ML-r²SCAN predicts that In4ZnSb4Se in R3m, No. 160 has a formation energy of -0.30 eV per atom.